Neural-network predictions for known or invented materials:

Compound; Space group; System; Method; Remark; Result
amorphous 65.3SiO₂·18.7ZrO₂·12.4CaO·3.6B₂O₃; -; -; ML-r2SCAN+rVV10; a learned potential made the glass; density 2.87 g/cm³
amorphous Ga₁₆Ge₂₅Sb₄₄S₁₅; -; -; ML-r2SCAN+D3; a learned potential made the glass; formation energy -0.13 eV/atom
amorphous 51.6HfO₂·15.7Nb₂O₅·22.6SiO₂·10.1Y₂O₃; -; -; ML-r2SCAN with HSE06's shift; "a learned potential made the glass; this method failed a lab check"; estimated Tauc gap 4.53 eV
PScZn; P6₃/mmc, no. 194; -; ML-DFT-r2SCAN; -; phonon-limited resistivity at 300 K 33.0 μΩ cm
melt-quenched amorphous Ti18.3Si16.2O58.3N7.2; -; -; an ML model of a learned potential; -; density 3.20 g/cm³
Be₂Ge₂P₃Sb; C2, no. 5; P monovacancy; ML-r2SCAN with HSE06 band edges; further charges may be stable; transition level above valence band (+1/0) 0.37 eV
BiK₃S₃; P2₁3, no. 198; neutral S monovacancy, S-rich; ML-DFT-r2SCAN; -; formation energy 2.42 eV
Cl₇KMo₂O₂; C2/c, no. 15; -; ML-r2SCAN+U; -; estimated band gap 2.60 eV
amorphous La₃₃Ge₂₀Sb₄₇; -; -; ML-r2SCAN+rVV10; a learned potential made the glass; density 6.27 g/cm³
As₄SnTe₂Zn; I-42m, no. 121; neutral Zn monovacancy, Zn-rich; ML-r2SCAN+rVV10; -; formation energy 1.50 eV
indium monosulfide (InS); R-3m, no. 166; S monovacancy; ML-DFT-HSE06; further charges may be stable; transition level above valence band (+1/0) 0.52 eV
Cu₃LiPt₇Sc; P4/mmm, no. 123; -; ML-DFT-r2SCAN; -; formation energy -0.53 eV per atom